Surrogate-model predictions

At the surrogate HSE06 level, a N–Sn defect pair (N$_{O}$–Sn$_{Hf}$) in hafnon (hafnium silicate) shows a pair binding energy for neutral defects (positive = bound) of 0.31 eV.
At the surrogate HSE06 level, a substitutional Zn dopant neighboring interstitial vanadium in silicon shows a pair binding energy for (Zn$_{Si}$-vanadium$_{i}$)$^{•}$ from Zn$_{Si}$′ + vanadium$_{i}^{••}$ (positive = bound) of 1.96 eV.
At the ML-HSE06 level, Nb on Mg's site next to P on O's site in MgO (Fm-3m) shows a pair binding energy for (Nb$_{Mg}$-P$_{O}$)$^{•••}$ from Nb$_{Mg}^{•••}$ + P$_{O}^{×}$ (positive = bound) of 0.76 eV.
At the ML-estimated HSE06 level, a Mg–Re defect pair (Mg$_{Ga}$–Re$_{In}$) in CuAu-I ordered InGaAs$_2$ (P$\bar{4}$m2, tetragonal) (ordered alloy) shows a pair binding energy for neutral defects (positive = bound) of 0.88 eV.